A fitted model's guesses (not simulated directly):

| Crystal | Functional | Remark | Young's modulus [GPa] |
|---|---|---|---|
| Hf0.64B0.23In0.13O1.82 glass | ML-r²SCAN+rVV10 | a learned potential made the glass | 125 |
| C-H glass (4 at.% H, balance C, density 2.297 g/cm³) | ML-r²SCAN+rVV10 | a learned potential made the glass | 291 |
| Zr0.1Ge0.32Te0.58 glass | ML-r²SCAN+rVV10 | a learned potential made the glass | 26.7 |
| glassy Fe0.76W0.04P0.2 | ML-r²SCAN | a learned potential made the glass; the modulus is about 15% above a fully relaxed glass's | 152 |
| glassy La0.94P0.06 | ML-r²SCAN+rVV10 | a learned potential made the glass | 28.7 |
| Ca0.26Se0.74 glass | ML-r²SCAN+rVV10 | a learned potential made the glass | 23.9 |
| Si–N glass (51 at.% Si and 49 at.% N, density 2.428 g/cm³) | ML-r²SCAN+rVV10 | a learned potential made the glass | 169 |
| glassy Fe0.87Co0.06B0.07 | ML-r²SCAN | a learned potential made the glass; the modulus is about 15% above a fully relaxed glass's | 152 |
| Ta0.16Fe0.14B0.14P0.56 glass | ML-r²SCAN | a learned potential made the glass; the modulus is about 15% above a fully relaxed glass's | 130 |
| Ta0.89Zn0.11O2.335 glass | ML-r²SCAN+rVV10 | a learned potential made the glass | 93 |
| glassy Fe0.79Nb0.05B0.16 | ML-r²SCAN | a learned potential made the glass; the modulus is about 15% above a fully relaxed glass's | 163 |
| amorphous Al57Te43 oxynitride with 49% N | ML-r²SCAN+rVV10 | a learned potential made the glass | 96 |